Estimates, from a fitted model

Columns: ML-estimated band gap [eV]; ML-estimated hardness H [GPa]
Cr5CsSe8: 0.78 3.67
Ga4Li2O7: 4.75 8.0
AgSmSrTe3: 1.41 1.48
Cu3NaSr2S5 (C2/m): 0.73 1.96
Ba0.3Sr1.7ZnWO6: 3.64 8.0
Cu0.99Ru0.01O: 1.45 4.37
Al0.1Ga0.9N (P63mc): 3.57 15.7
Zn2Na2Se3O9: 4.87 2.69
BaGa1.9Al0.1GeSe6: 2.36 4.10
Dy3Ga0.5Al0.5O6: 5.45 9.6
K2Cd(SnS3)2: 2.51 1.29
Ba2SrB2O6: 5.74 4.73
MnNdCr2O6: 1.60 14.3
BaGe2.85P0.15: 0.69 3.05
GaCs3Se3: 2.94 0.93
AgInCa4Se6: 2.21 2.14
NbNaTeO6: 3.27 4.76
Na0.6Li0.4O3: 2.34 1.19
Cr0.94V0.06TiSbO6 (P42nm): 2.23 11.3
Fe2Be3Si6O18: 3.73 12.1
Hg3ZrTe2Cl6: 2.70 0.65
La4GaSbS9 (P41212): 2.20 3.23
CsLiMoS4: 2.14 1.18
Pb0.75Bi0.25Cu3TiS4: 1.27 2.93
Be0.8Cu0.2O: 3.38 12.8
Cd0.2SnHg0.8N2: 0.89 6.4
K3LaSn3P6O24: 4.82 4.69
CsSn0.08Ge0.92Br3: 2.36 0.74
Rh0.2In0.8I3: 1.83 0.85
BiCl3O12: 4.88 1.40
Zn0.9Ga0.14P0.1S0.86: 2.73 3.12